{"formula": "Mo₄Pa", "sg": "C2/m, no. 12", "case": "(100) face", "xc": "ML-RPBE", "C adsorption energy (RPBE) [eV]": 1.09}
{"formula": "Sb₂Te₃", "sg": "R-3m, no. 166", "case": "Mg dopant on a Sb site (Mg_Sb)", "xc": "ML-HSE06", "remark": "further charges may be stable", "(0/-1) CTL above the VBM [eV]": 0.00}
{"formula": "Cr₂N", "sg": "I4₁/amd, no. 141", "case": "(001) face", "xc": "an ML model of the study of adsorption in HSE06 (starting from r2SCAN's structures)", "ΔE_H* (HSE06) [eV]": -0.26}
{"formula": "ordered AlGe₀.₅Si₀.₅Te₃", "sg": "P1, no. 1", "xc": "ML-r2SCAN+U+rVV10", "remark": "without LO-TO splitting", "top zone-centre optical mode [cm^-1]": 403}
{"formula": "HfO₂/ZrV interface", "xc": "ML-r2SCAN", "remark": "a learned potential made the glass; this method failed a lab check", "effective work function (EWF) [eV]": 3.53}
{"formula": "Bi₂S₆Sr₃", "sg": "I4/mmm, no. 139", "case": "interchange of one Sr atom and one Bi atom, charge: 0", "xc": "ML-r2SCAN", "defect formation energy E_form of a closely spaced antisite pair [eV]": 0.72}
{"formula": "AsNb₂O₁₀Sb", "sg": "P4₃, no. 78", "case": "(110) face", "xc": "ML-r2SCAN", "ionization energy [eV]": 7.95}
{"formula": "Rb2PtO3", "sg": "C2/m", "xc": "ML-r2SCAN", "high-frequency dielectric constant ε_∞": 4.32}
{"formula": "BGa7Al24N32", "sg": "Cm", "case": "(010) surface", "xc": "ML-r2SCAN", "surface energy per unit area [J/m^2]": 2.30}
{"formula": "SiO₂-P₂O₅-Li₂O-MgO glass (molar ratio 62.7:11.4:9:16.9)", "xc": "ML-r2SCAN with HSE06's shift", "remark": "a learned potential made the glass; this method failed a lab check", "estimated optical band gap (Tauc) [eV]": 7.05}
{"formula": "S₆₆Se₂₄Ge₁₀ glass", "xc": "ML-r2SCAN with HSE06's shift", "remark": "a learned potential made the glass; this method failed a lab check", "estimated optical band gap (Tauc) [eV]": 2.13}
{"formula": "Co₂In₂LaS₃Te₄", "sg": "Cm, no. 8", "case": "Si dopant on a Te site (Si_Te), Δμ at the growth limit of lowest defect ΔH_f", "xc": "ML-r2SCAN+rVV10 with HSE06 band edges", "remark": "further charges may be stable", "E_form (E_F at midgap) [eV]": 2.60}
{"formula": "ZrO₂-ZnO-Ta₂O₅ glass (molar ratio 69.6:19.9:10.5)", "xc": "ML-r2SCAN+rVV10", "remark": "a learned potential made the glass", "E [GPa]": 125}
{"formula": "Sm₀.₆P₀.₄O₁.₉/InP stack", "xc": "ML-r2SCAN with hybrid band edges", "remark": "a learned potential made the glass; this method failed a lab check; 4f levels left out", "electron barrier height [eV]": 3.55}
{"formula": "Ta₃W", "sg": "Fm-3m, no. 225", "case": "Taᵢ migration, path: the easiest", "xc": "ML-r2SCAN on a learned potential's paths", "migration barrier E_m [eV]": 0.20}
{"formula": "N₄OsTc₇", "sg": "P-3m1, no. 164", "xc": "ML-r2SCAN", "bulk modulus B [GPa]": 360}
{"formula": "CsP₂S₆Tl", "sg": "Pmmn, no. 59", "case": "neutral P vacancy (V_P), P-rich conditions", "xc": "ML-r2SCAN+rVV10", "E_form [eV]": 2.51}
{"formula": "V(110) on WO3(010) (monoclinic tungsten trioxide structure)", "xc": "ML-r2SCAN+rVV10 with HSE06 band edges", "Schottky barrier Φ_n [eV]": -0.13}
{"formula": "Na2ZnGeSe4", "sg": "I-4", "xc": "ML-r2SCAN", "estimated band gap [eV]": 2.19}
{"formula": "Sr₀.₅Pb₀.₅GeO₃/SrZr₀.₇₅Ti₀.₂₅O₃ interface, strained to GdScO₃ (001)", "xc": "an ML model of a dielectric-dependent hybrid with spin–orbit coupling", "remark": "this method failed a lab check", "conduction-band edge of SrZr₀.₇₅Ti₀.₂₅O₃ above that of Sr₀.₅Pb₀.₅GeO₃ [eV]": 2.39}
{"formula": "As₂SeSnZn₂", "sg": "I-4m2, no. 119", "case": "(112) face", "xc": "ML-r2SCAN", "surface energy per unit area [J/m^2]": 0.62}
{"formula": "CrSnTe₆V", "sg": "P4₂nm, no. 102", "xc": "ML-r2SCAN+U", "bulk modulus B [GPa]": 44.0}
{"formula": "Ta₂O₅-SiO₂-TiO₂-Y₂O₃ glass (molar ratio 27.9:46.3:17.7:8.2)", "xc": "ML-r2SCAN", "remark": "a learned potential made the glass", "ΔE_form [eV atom⁻¹]": -3.04}
{"formula": "TaS₄Cl in bilayer form", "xc": "ML-r2SCAN+rVV10", "remark": "this method failed a lab check", "interlayer separation energy [J/m^2]": 0.259}